Neural-network predictions for possibly hypothetical materials (not first-principles results)

At the ML-DFT-r2SCAN level, Sr2ZnRh3Sb4 (P-4m2) shows an Im ε_inter at ħω = 0.5 eV of 56. At the ML-DFT-r2SCAN level, SrMgRh (P4/nmm) shows an Im ε_inter at ħω = 0.5 eV of 32.0. According to ML-r²SCAN+rVV10, GdNb5Te3Se8 (P2_1/m) has an Im ε_inter at ħω = 0.5 eV of 17.4. According to ML-DFT-r2SCAN, Ti3Nb3Fe10 (Cmmm) has an Im ε_inter at ħω = 0.5 eV of 72. At the ML-DFT-r2SCAN level, BaCu5GaW2 (Pmmm) shows an Im ε_inter at ħω = 0.5 eV of 44.9. At the ML-DFT-r2SCAN level, Tl2MgTe6 (P4_2/mnm) shows an Im ε_inter at ħω = 0.5 eV of 13.5. According to ML-DFT-r2SCAN, CsTh2Al4Si6 (C2) has an Im ε_inter at ħω = 0.5 eV of 34.4. At the ML-DFT-r2SCAN level, Hf2CoGa8 (P4/mmm) shows an Im ε_inter at ħω = 0.5 eV of 72. According to ML-DFT-r2SCAN, MgPd3Fe2 (P4/mmm) has an Im ε_inter at ħω = 0.5 eV of 50. According to ML-DFT-r2SCAN, SrRu2P4 (Fddd) has an Im ε_inter at ħω = 0.5 eV of 24.0. According to ML-DFT-r2SCAN, Cr6NiRh (P4/mmm) has an Im ε_inter at ħω = 0.5 eV of 52. According to ML-DFT-r2SCAN, YTaGa2 (R-3m) has an Im ε_inter at ħω = 0.5 eV of 39.0. At the ML-DFT-r2SCAN level, Ba2Sr4Ge6Au15 (I-4m2) shows an Im ε_inter at ħω = 0.5 eV of 53. At the ML-DFT-r2SCAN level, CaMnPt2 (P4/mmm) shows an Im ε_inter at ħω = 0.5 eV of 38.8. According to ML-DFT-r2SCAN, InGaNi2RuRh (P4/mmm) has an Im ε_inter at ħω = 0.5 eV of 57. According to ML-DFT-r2SCAN, Ta2MoSi (P4_2/n) has an Im ε_inter at ħω = 0.5 eV of 80. According to ML-DFT-r2SCAN, Ca3Cu2InMg6 (R-3m) has an Im ε_inter at ħω = 0.5 eV of 107. According to ML-DFT-r2SCAN, Ca2Ir2Ga (Immm) has an Im ε_inter at ħω = 0.5 eV of 28.6. At the ML-DFT-r2SCAN level, AgMg (Cmcm) shows an Im ε_inter at ħω = 0.5 eV of 56. According to ML-DFT-r2SCAN, V2MoRh3 (P-1) has an Im ε_inter at ħω = 0.5 eV of 109. According to ML-DFT-r2SCAN, Mg3Zn2Ga3 (Cmcm) has an Im ε_inter at ħω = 0.5 eV of 92. According to ML-DFT-r2SCAN, Sm2Y4Ga11Ni4Ir3 (Cmcm) has an Im ε_inter at ħω = 0.5 eV of 66. According to ML-DFT-r2SCAN, SrFeAl6 (P4/mmm) has an Im ε_inter at ħω = 0.5 eV of 57. According to ML-DFT-r2SCAN, BaAcZn10 (Pmmm) has an Im ε_inter at ħω = 0.5 eV of 72. At the ML-DFT-r2SCAN level, Sr3Pt2Cu4 (C2/m) shows an Im ε_inter at ħω = 0.5 eV of 28.3. According to ML-DFT-r2SCAN, Ca3Zn6In5 (Immm) has an Im ε_inter at ħω = 0.5 eV of 80. According to ML-DFT-r2SCAN, Sc3Pt4In4 (Immm) has an Im ε_inter at ħω = 0.5 eV of 81. According to ML-DFT-r2SCAN, Co2PdAl3 (P4/mmm) has an Im ε_inter at ħω = 0.5 eV of 38.2. At the ML-DFT-r2SCAN level, InZr (Pmmn) shows an Im ε_inter at ħω = 0.5 eV of 39.8. According to ML-r²SCAN+rVV10, Ag2MgSnS4 (Pm) has an Im ε_inter at ħω = 0.5 eV of 1.63. According to ML-DFT-r2SCAN, In4Ag3Bi16PdO4 (Pnma) has an Im ε_inter at ħω = 0.5 eV of 55. At the ML-DFT-r2SCAN level, CuIrTe2 (P-3m1) shows an Im ε_inter at ħω = 0.5 eV of 19.9.